| Formula | Space group | System | Functional | Remark | Result |
|---|---|---|---|---|---|
| hexagonal Co(0001) on top of BP(110) | - | - | ML-r2SCAN+rVV10 | this method failed a lab check | work of separation 3.1 J/m² |
| hexagonal YCo6As4 (yttrium cobalt arsenide) | #187 | - | ML-DFT (r2SCAN) | - | shear modulus 85 GPa |
| W3Ga/a-Al2O3 stack | - | - | ML-DFT (r2SCAN) | a learned potential made the glass; this method failed a lab check | effective work function 4.1 eV |
| Y2MoO6(100) on top of AlP(110) | - | - | ML-r2SCAN+rVV10 | this method failed a lab check | work of separation 1.2 J/m² |
| orthorhombic Y4Ti3Cd6Si3O24 | #55 | 300 K | ML-DFT (r2SCAN) | - | isotopically pure lattice thermal conductivity 2.0 W/(m K) |
| BaLaLiTeSe2 | Cmcm | - | ML-r2SCAN and r2SCAN+rVV10 | - | static dielectric constant 13 |
| monoclinic Y4N2S3 | #12 | - | ML-DFT (r2SCAN) | - | electron effective mass 0.9 m_e |
| monoclinic AlP3O9 (aluminium metaphosphate) | #9 | - | ML-r2SCAN+U and HSE06 | - | static dielectric constant 5.3 |
| cubic Mo-Cu compound Mo3Cu | #223 | (210) surface | ML-DFT-PBEsol | - | work function 4.5 eV |
| triclinic CsCuAsHO3F2 | #2 | (001) surface, from the bulk band edges | ML-hybrid DFT (HSE06) | - | ionization potential 5.2 eV |
| Th2GaSi3 | Imm2 | (112) surface | an ML model of the study of adsorption in HSE06 (starting from r2SCAN's structures) | - | adsorption energy of CO by HSE06 -0.9 eV |
| interface of InGaAs (In content 37.5%) with InGaP (In content 18.75%) (substrate: In0.3125Ga0.6875As(110)) | - | - | ML-HSE06 with spin–orbit coupling | this method failed a lab check | hole barrier from the first layer into the second 0.3 eV |
| K2ZnSb(SH)S3 | P-1 | Cl on S's site | ML-hybrid DFT (HSE06) | further charges may be stable | transition level above valence band (+1/0) 2.0 eV |
| K3SrCa2H18N9 | P21/c | - | ML-DFT (r2SCAN) | - | predicted band gap 3.1 eV |
| U3Al2I2 | C2/m | - | ML-r2SCAN+rVV10 | - | bulk modulus 37 GPa |
| amorphous Si0.9Sr0.1O1.9 on 4H-SiC | - | - | ML-r2SCAN with hybrid band edges | a learned potential made the glass; this method failed a lab check | electron barrier 2.7 eV |
| two-layer GaSTe3 slab | - | - | ML-r2SCAN+rVV10 | this method failed a lab check | work of separation 0.32 J/m² |
| AgAu5Ge | P4/mmm | - | ML-DFT (r2SCAN) | - | plasma frequency 7.3 eV |
| orthorhombic Cr3B4 (chromium boride) | #36 | - | ML-DFT (r2SCAN) | - | resistivity at 300 K 43 μΩ cm |
| Sc8CrCo4Sn3O24 | Cmce | - | ML-DFT (r2SCAN) | - | electronic permittivity by r2SCAN 5.3 |
| orthorhombic Zr-In-Sn compound ZrIn6Sn | #65 | - | ML-DFT (r2SCAN) | - | predicted band gap 0.0 eV |
| triclinic TaHBr6 | #2 | - | ML-r2SCAN+rVV10 | - | electron effective mass 2.1 m_e |
| interface of LaGa0.75Sc0.25O3 with K0.5Na0.5SbO3 (substrate: LSAT(001)) | - | - | an ML model of a dielectric-dependent hybrid with spin–orbit coupling | this method failed a lab check | electron barrier from the first layer into the second -4.0 eV |
| tetragonal C4H9N | #82 | - | ML-r2SCAN+rVV10 | - | hole mass 6 m_e |
| crystalline Hf3MoN4/a-HfO2 stack, with 7 O/nm² at the interface | - | - | ML-DFT (r2SCAN) | a learned potential made the glass; this method failed a lab check | effective work function 4.7 eV |
| orthorhombic SrAg2TiSe4 (strontium silver titanium selenide) | #23 | - | ML-DFT (r2SCAN) | - | static dielectric constant 19 |
| orthorhombic La-Pd-Ga compound LaPdGa4 | #63 | (061) surface | ML-DFT (r2SCAN) | - | surface energy 1.0 J/m2 |
| amorphous Se87Sc13 oxynitride with 33% N | - | - | an ML model of a learned potential | - | density 3.8 g/cm³ |
| KGe2Cl5 | Cm | - | ML-r2SCAN+rVV10 | - | predicted band gap 2.8 eV |
| a-TiO2-ZrO2-La2O3 (44.9 mol% ZrO2 and 7 mol% La2O3, balance TiO2) | - | - | ML-r2SCAN with HSE06's shift | a learned potential made the glass; this method failed a lab check | predicted Tauc gap 4.3 eV |
| Al0.375Ga0.625As/Hg0.5Zn0.5S on GaAs(001) | - | - | ML-HSE06 with spin–orbit coupling | this method failed a lab check | electron barrier from the first layer into the second -1.1 eV |
| trigonal SrCuAlSi2S7 | #144 | Cr_Cu | ML-hybrid DFT (HSE06) | further charges may be stable | transition level above valence band (0/-1) 2.9 eV |